Estimated by a model fitted to DFT

{"formula": "diamond-cubic Ge", "sg": "Fd-3m", "case": "N on Ge's site next to interstitial Cr", "xc": "surrogate DFT-HSE06", "binding energy Eb (positive if bound) for N_Ge[-] + Cr_i[+] ⇌ (N_Ge-Cr_i)[0] [eV]": 1.67}
{"formula": "rutile SnO2", "sg": "P42/mnm", "case": "interstitial Cu next to interstitial Li", "xc": "surrogate DFT-HSE06", "binding energy Eb (positive if bound) for Cu_i[+] + Li_i[+] ⇌ (Cu_i-Li_i)[2+] [eV]": -0.08}
{"formula": "alpha-calcium fluoride", "case": "F_i–Cl_i center", "xc": "ML-DFT-HSE06", "remark": "shallow levels aren't counted", "(-/2-) level relative to the valence band maximum [eV]": 4.85}
{"formula": "monoclinic hafnium oxide", "sg": "P21/c, no. 14", "case": "V_Hf–La_Hf center", "xc": "ML-predicted DFT-HSE06", "binding energy Eb (positive if bound) for La_Hf[-] + V_Hf[0] ⇌ (La_Hf-V_Hf)[-] [eV]": 0.97}
{"formula": "B1 magnesium oxide", "case": "Co_i–Sc_Mg center", "xc": "surrogate DFT-HSE06", "binding energy Eb (positive if bound) for Sc_Mg[+] + Co_i[3+] ⇌ (Sc_Mg-Co_i)[4+] [eV]": -1.51}
{"formula": "tetragonal strontium titanate", "case": "diffusion of O-site F via O vacancies, q = +3", "xc": "estimated DFT-r2SCAN", "migration barrier [eV]": 0.64}
{"formula": "wurtzite gallium nitride", "case": "Ge_Ga–Ca_Ga center", "xc": "ML-estimated DFT-HSE06", "binding energy Eb (positive if bound) for neutral defects [eV]": 3.27}
{"formula": "Si2N2O (disilicon dinitride oxide)", "sg": "Cmc21, no. 36", "case": "F_i–Be_i center", "xc": "estimated DFT-HSE06", "remark": "shallow levels aren't counted", "(+/-) level's depth below the conduction band minimum [eV]": 2.21}
{"formula": "fcc gold", "case": "diffusion of Au-site F via Au vacancies", "xc": "surrogate DFT-r2SCAN", "migration barrier [eV]": 0.49}
{"formula": "hexagonal boron nitride", "case": "Na_i–V_B center", "xc": "surrogate DFT-HSE06", "binding energy Eb (positive if bound) for EF at the CBM [eV]": 5.29}
{"formula": "tungstenite (tungsten disulfide)", "sg": "P63/mmc, no. 194", "case": "Se_S–Ga_W center", "xc": "ML-estimated DFT-HSE06", "binding energy Eb (positive if bound) for neutral defects [eV]": 0.06}
{"formula": "θ-alumina", "case": "diffusion of interstitial N, q = +3", "xc": "ML-DFT-r2SCAN", "migration barrier [eV]": 1.28}
{"formula": "wurtzite aluminum nitride", "case": "diffusion of interstitial Sb, q = 0", "xc": "ML-DFT-HSE06", "migration barrier [eV]": 1.38}
{"formula": "α-quartz silica", "case": "Cu_i–F_O center", "xc": "ML-estimated DFT-HSE06", "binding energy Eb (positive if bound) for F_O[+] + Cu_i[+] ⇌ (F_O-Cu_i)[2+] [eV]": -1.06}
{"formula": "diamond cubic silicon", "case": "Be_Si–B_Si center", "xc": "ML-estimated DFT-HSE06", "remark": "shallow levels aren't counted", "(2-/3-) level's depth below the conduction band minimum [eV]": 0.4}
{"formula": "2H-tungsten diselenide", "case": "S_Se–Fe_W center", "xc": "ML-estimated DFT-HSE06", "remark": "shallow levels aren't counted", "(0/2-) level relative to the valence band maximum [eV]": 1.09}
{"formula": "2H-MoS2", "sg": "P63/mmc", "case": "As on Mo's site next to Si on Mo's site", "xc": "ML-estimated DFT-HSE06", "binding energy Eb (positive if bound) for As_Mo[0] + Si_Mo[0] ⇌ (As_Mo-Si_Mo)[0] [eV]": 0.38}
{"formula": "4H-silicon carbide", "case": "diffusion of interstitial In, q = +3", "xc": "surrogate DFT-r2SCAN", "migration barrier [eV]": 2.35}
{"formula": "monoclinic zirconia", "sg": "P21/c, no. 14", "case": "Cl_i–Re_Zr center", "xc": "ML-predicted DFT-HSE06", "binding energy Eb (positive if bound) for Re_Zr[2+] + Cl_i[+] ⇌ (Re_Zr-Cl_i)[3+] [eV]": 0.05}
{"formula": "diamond-cubic carbon", "case": "diffusion of interstitial Br, q = 0", "xc": "surrogate DFT-r2SCAN", "migration barrier [eV]": 5.01}
{"formula": "rock salt zirconium nitride", "case": "diffusion of N-site Nb via N vacancies", "xc": "ML-estimated DFT-r2SCAN", "migration barrier [eV]": 3.92}
{"formula": "ordered zinc blende In0.5Ga0.5As", "case": "diffusion of interstitial B, q = -1", "xc": "ML-DFT-r2SCAN", "migration barrier [eV]": 0.97}
{"formula": "gallium antimonide-I", "case": "F_i–Lu_Ga center", "xc": "surrogate DFT-HSE06", "binding energy Eb (positive if bound) for Lu_Ga[0] + F_i[-] ⇌ (Lu_Ga-F_i)[-] [eV]": 0.36}
{"formula": "bixbyite scandium oxide", "case": "diffusion of O-site As via O vacancies, q = +1", "xc": "ML-predicted DFT-r2SCAN", "migration barrier [eV]": 2.31}
{"formula": "β-Ga2O3", "sg": "C2/m", "case": "Be on Ga's site next to interstitial Cl", "xc": "estimated DFT-HSE06", "binding energy Eb (positive if bound) for EF at the CBM [eV]": 0.29}
{"formula": "rhombohedral LaAlO3", "sg": "R-3c", "case": "C on O's site next to Mg on Al's site", "xc": "ML-predicted DFT-HSE06", "binding energy Eb (positive if bound) for neutral defects [eV]": 2.69}
{"formula": "InGaZnO4", "sg": "P2/m", "case": "La on In's site next to a vacancy of Zn, an ordered alloy", "xc": "estimated DFT-HSE06", "binding energy Eb (positive if bound) for EF at the CBM [eV]": 0.22}
{"formula": "Cu2O", "sg": "Pn-3m", "case": "Al on Cu's site next to interstitial O", "xc": "ML-estimated DFT-HSE06", "remark": "shallow levels aren't counted", "(+/0) level relative to the valence band maximum [eV]": 0.6}
{"formula": "zinc blende indium phosphide", "case": "diffusion of interstitial vanadium, q = +5", "xc": "estimated DFT-r2SCAN", "migration barrier [eV]": 2.23}
{"formula": "Y2O3", "sg": "Ia-3", "case": "Hf migration by the interstitial mechanism, bixbyite, charge 0", "xc": "surrogate DFT-HSE06", "migration barrier [eV]": 1.76}
{"formula": "hexagonal lanthanum oxide", "case": "Re_La–Ca_La center", "xc": "ML-DFT-HSE06", "binding energy Eb (positive if bound) for Ca_La[-] + Re_La[4+] ⇌ (Ca_La-Re_La)[3+] [eV]": 0.74}
{"formula": "anatase TiO2", "sg": "I41/amd", "case": "Ga on O's site next to interstitial Li", "xc": "ML-predicted DFT-HSE06", "remark": "shallow levels aren't counted", "(6+/4+) level's depth below the conduction band minimum [eV]": 1.48}